Estimated by a model fitted to DFT

formula  theory  remark  ideal work of separation [J/m^2]
Fm-3m Ni(110) on I41/a BaMoO4(101)  ML-estimated r2SCAN+rVV10  this method failed a lab check: work of separation  0.86
P6_3/mmc Ti3SiC2(0001) deposited on Pm-3n Nb3Sn(110)  ML-estimated r2SCAN+rVV10  -  5.18
Fm-3m NdSb(100) deposited on C2/m TaTe2(20-1)  ML-estimated r2SCAN+rVV10  -  0.67
Fm-3m NiSi2(111) on P63/mmc Be(0001)  ML-estimated r2SCAN+rVV10  -  2.17
P6_3/mmc Ta2GaC(0001) deposited on P2_1/c Sr2B2O5(100)  ML-estimated r2SCAN+rVV10  this method failed a lab check: work of separation  1.16
R-3m PdCoO2(01-12) deposited on C2/m TiO(20-1)  ML-estimated r2SCAN+rVV10  -  3.22
P4_2/mnm NiF2(100) deposited on Pnma NaMgF3(001)  ML-estimated r2SCAN+rVV10  -  1.36
Pnnm OsAs2(010) deposited on P-42_1m BaSe3(001)  ML-estimated r2SCAN+rVV10  -  1.11
Pm-3m CoAl(100) deposited on I-42m Cu2CdSnTe4(001)  ML-estimated r2SCAN+rVV10  this method failed a lab check: work of separation  3.03
Fm-3m LaSb(100) deposited on Pnma Sr2Sn(100)  ML-estimated r2SCAN+rVV10  this method failed a lab check: work of separation  0.7
I-42d CdGeAs2(110) on R-3m NaInSe2(11-20)  ML-estimated r2SCAN+rVV10  -  0.92
I4_1md TaAs(103) deposited on P2_1/m In6S7(100)  ML-estimated r2SCAN+rVV10  this method failed a lab check: work of separation  0.8
P6_3/mmc Hf(0001) deposited on Ccce AuSn4(110)  ML-estimated r2SCAN+rVV10  -  2.91
Pnma NiSi(011) deposited on Fm-3m CdO(100)  ML-estimated r2SCAN+rVV10  this method failed a lab check: work of separation  2.41
Pm-3m TmTl(110) deposited on Pm-3n W(100)  ML-estimated r2SCAN+rVV10  -  3.31
P6_3/mmc Nb2GaC(0001) deposited on Im-3m Nb(111)  ML-estimated r2SCAN+rVV10  -  4.22